Machine-learning estimates for known or invented materials.

| Compound | Space group | Case | Method | Result |
|---|---|---|---|---|
| ZnSe(110) grown on LaBO₃(011) | - | - | ML-r2SCAN+rVV10 with HSE06 band edges | valence offset (film less substrate) 1.64 eV |
| PdP5 | P21/m | neutral Pd vacancy, Pd-rich | ML-r2SCAN | formation energy 2.17 eV |